Estimated by a model fitted to DFT

ML-estimated HSE06 gives a defect pair of a K dopant on a Ge site and a Sn dopant on a Ge site in α-quartz GeO$_2$ (remark: shallow levels aren't counted) a (0/−) thermodynamic transition level above the valence band edge of 1.7 eV.